Neural-network predictions (not simulated directly).

Li2SnS3 (space group C2/c, monoclinic) by ML-r2SCAN + SOC → r2SCAN gap with the coupling 1.9 eV